Output of a DFT surrogate for known or invented materials

1. Hf3Sc3N5 (space group Cm), (110) surface: ML-RPBE nitrogen adsorption energy calculated with the RPBE functional -2.31 eV
2. β-(InxGa1−x)2O3 (x = 0.25)/β-AlGaO3 heterojunction, coherently strained to (−201)-oriented β-Al0.25Ga1.75O3: an ML model of a dielectric-dependent hybrid+SOC (remark: this method failed a lab check) band offset CBM(β-AlGaO3) − CBM(β-In0.5Ga1.5O3) 1.08 eV
3. BL FeF3: ML-r2SCAN+rVV10 (remark: this method failed a lab check) W_sep 0.349 J m⁻²
4. Ga6Ca4O12S (space group I-43m): ML-HSE06 predicted E_gap 4.35 eV
5. a-GeSiAsSe (atomic ratio Ge:Si:As:Se = 7:9:21:63): ML-r2SCAN with HSE06's shift (remark: a learned potential made the glass; this method failed a lab check) predicted Tauc optical gap 1.79 eV
6. amorphous Al61Mg30La9 oxide: ML-r2SCAN+rVV10 (remark: a learned potential made the glass) Young modulus 126 GPa
7. CaAl2O7B2 (space group R-3c), V_Ca migration, ion charge: 2, path: the easiest: ML-r2SCAN on a learned potential's paths migration barrier 3.43 eV
8. RuO2 deposited on AlN(0001): ML-r2SCAN with HSE06 band edges (remark: this method failed a lab check) Schottky barrier Φ_n 3.88 eV